compound; space group; system; theory; tensile surface stress averaged over directions [N/m]
Ba3Ru2O7; I4/mmm; (001) surface; ML-r2SCAN; 1.22
Ba2 Li1 O6 Ru1(110) slab; Fm-3m; -; ML-r2SCAN; -0.03